Estimates, from a fitted model

# ML-estimated band gap [electron volts]; ML-estimated enthalpy of formation [eV/atom]; ML-estimated high-frequency relative permittivity; ML-estimated melting point [K]
cesium tin zirconium chloride CsSn1.85Zr0.15Cl5: 3.73 -1.51 3.78 612
H6K2O6Pb0.97Sr0.03 [R-3]: 3.56 -1.26 2.82 735
Rb2FeGe3Se8: 1.82 -0.66 5.5 912
BaAl2GeSe6: 2.54 -1.16 5.8 1220
gadolinium hafnium bismuth oxide Gd2HfBi2O8: 3.17 -2.80 5.2 1808
Rb3AgCl6I4: 1.76 -1.15 4.46 542
(SiH4)2PdCl4: 4.17 -0.45 3.04 300
CaHN: 3.26 -0.86 3.86 1089
Mn3C2I8: 2.76 -0.25 5.2 707
barium mercury cadmium oxide BaHg0.8Cd0.2O2: 3.04 -1.88 3.92 1374
Ge0.083Sn0.747Sc0.155Se2 [P-3m1]: 1.14 -0.58 9.7 990
Sr3As2S8: 2.41 -1.25 4.96 1183
Al2Ag2Bi2Se3Cl8: 1.99 -1.05 4.86 686
KFe0.7Co0.3O2: 1.97 -1.71 3.66 1382
LiMnO3.8S0.2: 1.67 -1.67 4.24 815
FeAs0.8O0.2S: 0.45 -0.54 16.8 1328